Values estimated by a neural network for real and hypothetical materials:

Calculations on Im-3m Ir3Ge7(110) on F-43m ZnSe(111)B, fit 3 with ML-r²SCAN+rVV10 with HSE06 band edges (remark: this method failed a lab check) yield an electron barrier of 1.08 eV.

Calculations on P42/mnm TaO2(100) on Fm-3m SrO(100) with ML-r²SCAN+rVV10 with HSE06 band edges (remark: this method failed a lab check) yield an electron barrier of 3.71 eV.

With ML-r²SCAN+rVV10 with HSE06 band edges, we obtain for Au (100) [Fm-3m]/LaScO₃ (100) [Pnma] (remark: this method failed a lab check) an electron barrier of 3.09 eV.

With ML-r²SCAN+rVV10 with HSE06 band edges, we obtain for Pm-3m CuAu3(110) on P2/c Lu2WO6(101) (remark: this method failed a lab check) an electron barrier of 0.90 eV.

Calculations on Fm-3m Pb(110) on P-3m1 La2O2S(0001) with ML-r²SCAN+rVV10 with HSE06 band edges (remark: this method failed a lab check) yield an electron barrier of 1.49 eV.

With ML-r²SCAN+rVV10 with HSE06 band edges, we obtain for Ta₂N (0001) [P-31m]/Rb₂PtS₂ (011) [Immm] (remark: this method failed a lab check) an electron barrier of 0.46 eV.

With ML-r²SCAN+rVV10 with HSE06 band edges, we obtain for Fm-3m ThN(111) on F-43m SiGe(110) (remark: this method failed a lab check) an electron barrier of 0.79 eV.

Calculations on Ag (111) [Fm-3m]/BiInO₃ (110) [Pna2₁] with ML-r²SCAN+rVV10 with HSE06 band edges (remark: this method failed a lab check) yield an electron barrier of 1.72 eV.

Calculations on Pm-3m ScPt(111) on Pnma CaTiO3(010) with ML-r²SCAN+rVV10 with HSE06 band edges (remark: this method failed a lab check) yield an electron barrier of 0.25 eV.

With ML-r²SCAN+rVV10 with HSE06 band edges, we obtain for Re (0001) [P6₃/mmc]/Sr₃GeO (100) [Pnma] (remark: this method failed a lab check) an electron barrier of 0.72 eV.

Calculations on HfIr₃ (110) [Pm-3m]/AlAs (110) [F-43m] with ML-r²SCAN+rVV10 with HSE06 band edges (remark: this method failed a lab check) yield an electron barrier of 0.91 eV.

With ML-r²SCAN+rVV10 with HSE06 band edges, we obtain for P21/m Ta2Se3(10-1) on Fm-3m K2Pt(110) (remark: this method failed a lab check) an electron barrier of 0.87 eV.